Learned estimates of DFT results for possibly hypothetical materials (not calculations):

Q: What does ML-r2SCAN+rVV10 with HSE06 band edges give for trigonal magnesium chloride (0001) with an orthorhombic Ru4Si3(010) overlayer (remark: this method failed a lab check)?
A: The n-SBH is 2.2 eV.

Q: What does ML-RPBE give for Nb3AlC (010) in Cmcm, No. 63?
A: The RPBE adsorption energy of CO is -2.4 eV.

Task: estimate the ML-r2SCAN result for Li25PdTe13 in P4/mnc, No. 128 (temp. 300 K).
Answer: κ_lat without phonon-isotope scattering 1.5 W/mK

Task: estimate the ML-RPBE result for dichromium nitride (001) in I41/amd, No. 141.
Answer: RPBE-calculated oxygen adsorption energy ΔE_O* -0.6 eV